Estimates, from a fitted model

The ML-estimated lattice thermal conductivity of InScP$_{3}$ [R-3, no. 148] is generally given as 3.57 W m⁻¹ K⁻¹.